## 1L-ZrSe$_3$ contacted by TaSe$_2$
ML-r2SCAN+rVV10 results
work of separation without relaxation: 0.30 J m⁻²

## FeEu2(ScO3)2 in P1
ML-DFT (r2SCAN) results
m$_h$*: 31.3 m_0

## Zn$_2$VO(SiO$_4$)$_2$ in I4cm
ML-r2SCAN+U results
remark: without LO-TO splitting
highest phonon wavenumber at q = 0 (without LO–TO splitting): 1222 cm^-1

## crystalline WZr gate on amorphous Al$_2$O$_3$, with 4.5 interfacial O atoms per nm²
ML-DFT (r2SCAN) results
remark: a learned potential made the glass
ideal work of separation with unrelaxed surfaces: 2.86 J m⁻²